ML estimates for real and hypothetical materials (not first-principles results)

crystal; symmetry; theory; remark; log-log slope of magnetic moment versus volume
Ir3Sb4SiSr2; P-4m2, #115; ML-r2SCAN; -; 2.80
CCoInNi2; P4/mmm, #123; ML-r2SCAN; -; 1.63
HfMg3O9V2; C2, #5; ML-r²SCAN+U; -; 0.38
Pb3IrO7; P-1; ML-r2SCAN; -; 0.80
H12MnN2O4SSn14; P-1, #2; ML-r²SCAN+rVV10; -; -0.01
MnPd2Rh4Ti; P4/mmm, #123; ML-r2SCAN; -; 0.68
Si5CoFe4O15; P1; ML-r²SCAN+U; -; 0.05
MnO6TiW; P-31c, #163; ML-r²SCAN+U; -; 0.07
CrNb4S8; P63/mmc, #194; ML-r2SCAN; -; 0.83
CuIrMoO6; P-31c, #163; ML-r2SCAN; -; 0.27
CuPS4; P-1, #2; ML-r²SCAN+rVV10; -; 0.13
Ir2Ta5Ti12W3Y2; C2/m, #12; ML-r2SCAN; -; 5.21
Cr2F6SV2; Fd-3m, #227; ML-r²SCAN+U; -; 0.13
Ni4ScSi2; Pnnm, #58; ML-r2SCAN; -; 3.24
Fe6MoSn4; I4/mmm, #139; ML-r2SCAN; -; 0.90
FrCoF3; Pm-3m; ML-r²SCAN+U; -; 0.06
AsBa3Fe3O10; P213, #198; ML-r²SCAN+U; -; 0.09
Bi7Er2Fe12; P-6, #174; ML-r2SCAN; 4f moments left out; 0.60
Cu9InMg2; R-3m, #166; ML-r2SCAN; -; 0.95
CuIrSr6; C2/m, #12; ML-r²SCAN+rVV10; -; -0.07
BaCrNi; Imma, #74; ML-r2SCAN; -; 0.51
C22H34Mo2Ni2O20; P-1, #2; ML-r²SCAN+rVV10; -; -0.02
CoVZr; Amm2, #38; ML-r2SCAN; -; 5.83
Co2Hf4Pd; R-3m, #166; ML-r2SCAN; -; 3.47
Al2HMnO13Si3Sr2; P21/m, #11; ML-r²SCAN+U; -; 0.11
BaFe2Ge2; C2/m, #12; ML-r2SCAN; -; 0.56
Ac2NiAlO6; C2/m; ML-r²SCAN+U; -; 1.35
CoNiSc2; Imm2, #44; ML-r2SCAN; -; 1.80
La2IrAl8; P4/mmm; ML-r2SCAN; -; 1.57
TmCu3Pd18Ru3; I-4m2; ML-r2SCAN; 4f moments left out; 1.04
Au3Ca2Ge4Mn; P-4m2, #115; ML-r2SCAN; -; 0.40